# Properties predicted by machine learning for materials that may not exist

1. HfMn2FeCo2N2 [P-6m2]: ML-r2SCAN volume scaling exponent of the magnetic moment 1.03
2. orthorhombic La-Y-In compound LaY₂In₂ [Cmcm]: ML-r2SCAN real part of the relative permittivity at 633 nm -1.9
3. cubic iridium selenide (Ir₇Se) [Fm3̄m]: ML-r2SCAN ε2 at 3 eV excluding the intraband (Drude) term 21.0
4. Ca(VO)2(CrO4)2 [Fdd2]: ML-r²SCAN+U vibrational free energy at 1000 K -185 meV atom⁻¹